Within ML-HSE06 + SOC, In0.3125Ga0.6875As0.0625Sb0.9375/In0.5625Al0.4375As on In0.8125Ga0.1875As(001) (remark: this method failed a lab check) is found to have a VBO (In₀.₃₁₂₅Ga₀.₆₈₇₅As₀.₀₆₂₅Sb₀.₉₃₇₅ relative to In₀.₅₆₂₅Al₀.₄₃₇₅As) of 1.0 eV.